Estimates for ideal, clean interfaces

With surrogate r2SCAN+rVV10, we obtain for Pnma Ru4Si3(010) on Cmcm CrB(021) a work of interfacial separation of 4.99 J/m^2.

Calculations on Pnma CaZrO3(001) on Cmcm AgCuS(010) with surrogate r2SCAN+rVV10 yield a work of interfacial separation of 0.64 J/m^2.

Calculations on Fm-3m Na2Te(111) on Pnma SrCaSn(001) with surrogate r2SCAN+rVV10 yield a work of interfacial separation of 0.73 J/m^2.

Calculations on K2Te(110) (Fm-3m) with a BaZrO3(110) (Pm-3m) overlayer with surrogate r2SCAN+rVV10 yield a work of interfacial separation of 0.74 J/m^2.

With surrogate r2SCAN+rVV10, we obtain for P6/mmm MgB2(10-10) on Fm-3m KCl(100) (remark: this method failed a lab check: work of separation) a work of interfacial separation of 0.52 J/m^2.

With surrogate r2SCAN+rVV10, we obtain for Na2HgO2(110) (I4/mmm) with a ZnSe(110) (F-43m) overlayer a work of interfacial separation of 0.39 J/m^2.

Calculations on InPO4(001) (Cmcm) with a MgB2(10-10) (P6/mmm) overlayer with surrogate r2SCAN+rVV10 (remark: this method failed a lab check: work of separation) yield a work of interfacial separation of 2.11 J/m^2.

Calculations on Pm-3m ZrRh3(100) on I-4 ZnAl2Se4(100) with surrogate r2SCAN+rVV10 (remark: this method failed a lab check: work of separation) yield a work of interfacial separation of 2.22 J/m^2.

With surrogate r2SCAN+rVV10, we obtain for Be(0001)/ReB2(10−10) (remark: this method has passed no lab check, and failed one on pairs that react) a work of separation (WoS) of 4.41 J/m^2.

Calculations on TaN(100) (Fm-3m) with a Fe3Si(100) (Fm-3m) overlayer with surrogate r2SCAN+rVV10 yield a work of interfacial separation of 3.27 J/m^2.

Calculations on PrCd(100) (Pm-3m) with a TiGa3(001) (I4/mmm) overlayer with surrogate r2SCAN+rVV10 yield a work of interfacial separation of 2.8 J/m^2.

With surrogate r2SCAN+rVV10, we obtain for Y(0001)/TiN(110) (remark: this method has passed no lab check, and failed one on pairs that react) a work of separation (WoS) of 3.68 J/m^2.